Ga2S3 (Pmc21, orthorhombic) | ML-r2SCAN | polaron-renormalised hole mass 2.65 m₀
Lu2Zn2O5 (Pnma, orthorhombic) | ML-r2SCAN | polaron-renormalised hole mass 3.68 m₀
GaAlBN3 (P1, triclinic) | ML-r2SCAN | polaron-renormalised hole mass 2.03 m₀
Ti6SnBi4O19 (I-43d, cubic) | ML-r2SCAN | polaron-renormalised hole mass 5.4 m₀
CuC6N2H4PoCl (Ima2, orthorhombic) | ML-r2SCAN+rVV10 and r2SCAN | polaron-renormalised hole mass 4.7 m₀
K2Be3SiAs4 (C222, orthorhombic) | ML-r2SCAN | polaron-renormalised hole mass 0.71 m₀
Ge9AsN13 (R3m) | ML-r2SCAN | polaron-renormalised hole mass 3.31 m₀
Cu2CdSnTe2S2 (C2, monoclinic) | ML-r2SCAN | polaron-renormalised hole mass 0.40 m₀
LaSbO4 (P21/c, monoclinic) | ML-r2SCAN | polaron-renormalised hole mass 8.3 m₀
Na2Cr2Ag4ClO7F3 (C2/m, monoclinic) | ML-r2SCAN | polaron-renormalised hole mass 4.5 m₀
ordered Li0.5Na1.5O (C2/m, monoclinic) | ML-r2SCAN | polaron-renormalised hole mass 18.0 m₀
ZrSi4Te3SeS4 (Cmc21) | ML-r2SCAN+rVV10 and r2SCAN | polaron-renormalised hole mass 1.04 m₀
Cs4Tc6S13 (C2/c, monoclinic) | ML-r2SCAN+rVV10 and r2SCAN | polaron-renormalised hole mass 2.96 m₀
Cs2PdTe2 (Immm, orthorhombic) | ML-r2SCAN+rVV10 and r2SCAN | polaron-renormalised hole mass 1.17 m₀
ZrSe3 (Cmcm, orthorhombic) | ML-r2SCAN+rVV10 and r2SCAN | polaron-renormalised hole mass 0.69 m₀
CdPdTeO6 (P312, trigonal) | ML-r2SCAN | polaron-renormalised hole mass 6.0 m₀
ZnFePSe (R3m) | ML-r2SCAN | polaron-renormalised hole mass 0.95 m₀
La2HfMg2SnTe9 (P63/mmc, hexagonal) | ML-r2SCAN | polaron-renormalised hole mass 0.64 m₀
Ag2Ga2TeS3 (C2, monoclinic) | ML-r2SCAN+rVV10 and r2SCAN | polaron-renormalised hole mass 0.52 m₀
BaAgB3O6 (C2221, orthorhombic) | ML-r2SCAN | polaron-renormalised hole mass 13.2 m₀
KTbSe2 (R-3m, rhombohedral) | ML-r2SCAN+rVV10 and r2SCAN | polaron-renormalised hole mass 0.95 m₀
GdInO3 (R-3, rhombohedral) | ML-r2SCAN | polaron-renormalised hole mass 6.5 m₀
SrLa2Po4 (I-42d, tetragonal) | ML-r2SCAN+rVV10 and r2SCAN | polaron-renormalised hole mass 0.53 m₀
AgCa4Sb3O12 (Im-3m) | ML-r2SCAN | polaron-renormalised hole mass 6.1 m₀